- NiHf/a-SiO2 interface: ML-r2SCAN (remark: a learned potential made the glass) rigid work of separation 2.25 J/m²
- K5LiO2S [#123]: ML-HSE06 predicted band gap E_g 2.46 eV
- a-Ag4Ge9Sb28Se59: ML-r2SCAN+rVV10 (remark: a learned potential made the glass) volumetric mass density 5.10 g/cm3
- amorphous Si26Zn21Sb53: ML-r2SCAN (remark: a learned potential made the glass) static dielectric constant 22.7